{"formula": "Li3Y5S8", "sg": "R-3m", "xc": "ML-r²SCAN", "width of the hyperbolic frequency range [eV]": 0.00}
{"formula": "VDy", "sg": "Pbcm", "xc": "ML-r²SCAN", "width of the hyperbolic frequency range [eV]": 0.00}
{"formula": "YAl6Zn6Pd13", "sg": "R3m", "xc": "ML-r²SCAN", "width of the hyperbolic frequency range [eV]": 0.00}
{"formula": "Ag5Cu", "sg": "P4/mmm", "xc": "ML-r²SCAN", "width of the hyperbolic frequency range [eV]": 0.00}